Properties predicted by machine learning for materials that may not exist:

Within ML-r2SCAN + SOC, Fr2ZrSe3O12 (space group R-3m, no. 166) is found to have a r2SCAN+SOC band gap of 3.35 eV.
Within ML-r2SCAN + SOC, KAsW2O9 (space group P3_2, no. 145) is found to have a r2SCAN+SOC band gap of 2.99 eV.
C6O3N6 (space group P2_1, no. 4) was studied in ML-r2SCAN + SOC, where its r2SCAN+SOC band gap equals 3.08 eV.
Within ML-r2SCAN + SOC, PtSnO3 (space group R-3c, no. 167) is found to have a r2SCAN+SOC band gap of 0.33 eV.
Within ML-r2SCAN + SOC, Ba6Cu11F34 (space group P-1) is found to have a r2SCAN+SOC band gap of 1.40 eV.
Within ML-r2SCAN + SOC, IrOBr (space group Pnma, no. 62) is found to have a r2SCAN+SOC band gap of 0.99 eV.
Within ML-r2SCAN + SOC, Li3As2PN6 (space group Pm) is found to have a r2SCAN+SOC band gap of 2.92 eV.
Na6WO6 (space group R-3) was studied in ML-r2SCAN + SOC, where its r2SCAN+SOC band gap equals 3.49 eV.
Within ML-r2SCAN + SOC, Rb3InCo2O6 (space group P-3m1, no. 164) is found to have a r2SCAN+SOC band gap of 1.97 eV.
Within ML-r2SCAN + SOC, Rb3H2Cl (space group I4/mmm, no. 139) is found to have a r2SCAN+SOC band gap of 3.67 eV.
Within ML-r2SCAN + SOC, SrCF (space group C2/m, no. 12) is found to have a r2SCAN+SOC band gap of 3.88 eV.
ZnBiS2Br (space group P4/nmm, no. 129) was studied in ML-r2SCAN + SOC, where its r2SCAN+SOC band gap equals 1.05 eV.
Within ML-r2SCAN + SOC, Ca6ThO8 (space group Fm-3m, no. 225) is found to have a r2SCAN+SOC band gap of 4.44 eV.
Cs2LaNpO8 (space group P1) was studied in ML-r2SCAN + SOC, where its r2SCAN+SOC band gap equals 0.84 eV.
Within ML-r2SCAN + SOC, KRbAl2Br8 (space group R-3, no. 148) is found to have a r2SCAN+SOC band gap of 5.02 eV.
CsRbCaH4 (space group I4/mmm, no. 139) was studied in ML-r2SCAN + SOC, where its r2SCAN+SOC band gap equals 3.51 eV.
Within ML-r2SCAN + SOC, Ca2GeSbP (space group P2_1/m, no. 11) is found to have a r2SCAN+SOC band gap of 0.33 eV.
SrBe4O5 (space group C2, no. 5) was studied in ML-r2SCAN + SOC, where its r2SCAN+SOC band gap equals 5.21 eV.
Cs4Mg3Sn2Te8 (space group Pna2_1, no. 33) was studied in ML-r2SCAN + SOC, where its r2SCAN+SOC band gap equals 1.26 eV.
Within ML-r2SCAN + SOC, Na3TaSe2Te2 (space group Fmm2, no. 42) is found to have a r2SCAN+SOC band gap of 1.54 eV.
InC2BrO6 (space group C2/c, no. 15) was studied in ML-r2SCAN + SOC, where its r2SCAN+SOC band gap equals 3.42 eV.
Within ML-r2SCAN + SOC, C13H17BrN2O (space group P-1, no. 2) is found to have a r2SCAN+SOC band gap of 3.48 eV.
Sr2TaO3P (space group Cmcm, no. 63) was studied in ML-r2SCAN + SOC, where its r2SCAN+SOC band gap equals 0.86 eV.
La2AgAs2O (space group C2/m, no. 12) was studied in ML-r2SCAN + SOC, where its r2SCAN+SOC band gap equals 0.15 eV.